Output of a DFT surrogate for known or invented materials (not simulated directly)

[ML-r²SCAN] AgNiIrGa2 [No. 129]: imaginary relative permittivity (2nk) at 633 nm = 18.5
[ML-r²SCAN] SrRh [No. 71]: imaginary relative permittivity (2nk) at 633 nm = 14.0
[ML-r²SCAN] TmRuSn [No. 194]: imaginary relative permittivity (2nk) at 633 nm = 17.0
[ML-r²SCAN] CrZr2Zn [No. 123]: imaginary relative permittivity (2nk) at 633 nm = 22.3
[ML-r²SCAN] LaAu3B [No. 107]: imaginary relative permittivity (2nk) at 633 nm = 13.5
[ML-r²SCAN] CaCe2MgCo [No. 189]: imaginary relative permittivity (2nk) at 633 nm = 17.6
[ML-r²SCAN] Hf4CuZn3 [No. 123]: imaginary relative permittivity (2nk) at 633 nm = 24.2
[ML-r²SCAN] La2Pd3AgAl4 [No. 115]: imaginary relative permittivity (2nk) at 633 nm = 12.5
[ML-r²SCAN] SrCd2Si2 [I4/mmm]: imaginary relative permittivity (2nk) at 633 nm = 18.5
[ML-r²SCAN] MgRh5Si4 [No. 123]: imaginary relative permittivity (2nk) at 633 nm = 14.8
[ML-r²SCAN] Zr9Nb3Cr8N24 [No. 193]: imaginary relative permittivity (2nk) at 633 nm = 11.3
[ML-r²SCAN] Mg24Cu3Bi8Au [No. 189]: imaginary relative permittivity (2nk) at 633 nm = 28.9